Surrogate-model predictions

compound	theory	remark	result
Pm-3m PdCu3(110) on Fm-3m VN(100)	ML-predicted r2SCAN+rVV10	-	work of separation per unit area 2.1 J m-2
TaN(11-20) (P-62m) on top of tetragonal MnPd(001)	ML-predicted r2SCAN+rVV10	-	work of separation per unit area 3.3 J m-2
Fm-3m GeTe(100) on Pnma LaAsTe(101)	ML-predicted r2SCAN+rVV10	-	work of separation per unit area 0.5 J m-2
tetragonal SrGa4(112) on top of trigonal SrMg2N2(0001)	ML-predicted r2SCAN+rVV10	this method failed a lab check: work of separation	work of separation per unit area 1 J m-2
cubic Pd3Sn(100) on top of triclinic Nb2Se9(001)	ML-predicted r2SCAN+rVV10	this method failed a lab check: work of separation	work of separation per unit area 1.8 J m-2
tetragonal SrGa4(103) on top of NaCl-type ThGe(100)	ML-predicted r2SCAN+rVV10	-	work of separation per unit area 1.5 J m-2
RuAl(110)/orthorhombic perovskite-structured CaZrO3(001)	ML-predicted r2SCAN+rVV10	this method failed a lab check: a work of adhesion's change between two substrates	interface separation energy 1.5 J m-2
monoclinic XeF4(10-2) on top of tetragonal Si3Ge(110) [diamond structure (100)]	ML-predicted r2SCAN+rVV10	-	work of separation per unit area 3.9 J m-2
orthorhombic IrSi(101) on top of hexagonal Ni3N(10-11)	ML-predicted r2SCAN+rVV10	-	work of separation per unit area 4.2 J m-2
bcc Ta(110) on top of γ′-Cu3Al(100)	ML-predicted r2SCAN+rVV10	-	work of separation per unit area 4.1 J m-2
Pm-3m HoTl(111) on P4/nmm CuMnAs(001)	ML-predicted r2SCAN+rVV10	-	work of separation per unit area 2.6 J m-2
cubic TaN(100) on top of tetragonal FeGa3(101)	ML-predicted r2SCAN+rVV10	this method failed a lab check: work of separation	work of separation per unit area 2.2 J m-2
CsCl-type TbZn(111) on top of orthorhombic IrSi(101)	ML-predicted r2SCAN+rVV10	-	work of separation per unit area 3.3 J m-2
I4/mcm Mo5Ge3(110) on Pm-3m Ni3Si(110)	ML-predicted r2SCAN+rVV10	-	work of separation per unit area 4.8 J m-2
B20 PdGa(100) on top of trigonal Ta2C(10-10)	ML-predicted r2SCAN+rVV10	-	work of separation per unit area 4.3 J m-2
orthorhombic BiTi8O7(010) on top of orthorhombic Li2PdO2(001)	ML-predicted r2SCAN+rVV10	this method failed a lab check: work of separation	work of separation per unit area 1.6 J m-2
CsCl-type YbIn(110) on top of cubic TaIr3(100)	ML-predicted r2SCAN+rVV10	-	work of separation per unit area 3.8 J m-2
cubic TmMg(100) on top of hexagonal Mg(0001)	ML-predicted r2SCAN+rVV10	-	work of separation per unit area 1.7 J m-2
In(101)/TiAl-ended antiperovskite-structured Ti3AlN(001)	ML-predicted r2SCAN+rVV10	this method has passed no lab check, and failed one on pairs that react	interface separation energy 2 J m-2
hexagonal PbI2(0001) [4H polytype] on top of paraelectric BaAl2O4(0001)	ML-predicted r2SCAN+rVV10	-	work of separation per unit area 0.3 J m-2
orthorhombic CoGe2(110) on top of hexagonal Ba4Ta2O9(10-10)	ML-predicted r2SCAN+rVV10	this method failed a lab check: work of separation	work of separation per unit area 0.9 J m-2
cubic SrMg(111) on top of rhombohedral CrI3(0001)	ML-predicted r2SCAN+rVV10	this method failed a lab check: work of separation	work of separation per unit area 0.8 J m-2
rhombohedral PtTe(0001) on top of orthorhombic ZrTe5(010)	ML-predicted r2SCAN+rVV10	-	work of separation per unit area 0.3 J m-2
L12 ScRh3(111) on top of hexagonal Mg(0001)	ML-predicted r2SCAN+rVV10	-	work of separation per unit area 2.8 J m-2
cubic ScPt3(100) on top of rhombohedral CaCN2(01-12)	ML-predicted r2SCAN+rVV10	this method failed a lab check: work of separation	work of separation per unit area 1 J m-2
P63/mcm Y5Si3(0001) on Fddd TiGe2(001)	ML-predicted r2SCAN+rVV10	-	work of separation per unit area 2.3 J m-2
bcc Nb(110) on top of cubic KMgF3(110)	ML-predicted r2SCAN+rVV10	this method failed a lab check: work of separation	work of separation per unit area 0.7 J m-2
Pt3Sn(111)/B-ended aluminium diboride-structured ZrB2(0001)	ML-predicted r2SCAN+rVV10	this method has passed no lab check, and failed one on pairs that react	interface separation energy 3.7 J m-2
monoclinic AlNbO4(20-1) on top of cubic ZnS(110)	ML-predicted r2SCAN+rVV10	-	work of separation per unit area 0.3 J m-2
cubic YSb(100) on top of tetragonal V3B2(100)	ML-predicted r2SCAN+rVV10	-	work of separation per unit area 2.3 J m-2
Cd(0001)/MnP-structured PtSi(111)	ML-predicted r2SCAN+rVV10	this method has passed no lab check, and failed one on pairs that react	interface separation energy 1.7 J m-2
rock-salt NdSb(100) on top of tetragonal W5Si3(100)	ML-predicted r2SCAN+rVV10	-	work of separation per unit area 1.8 J m-2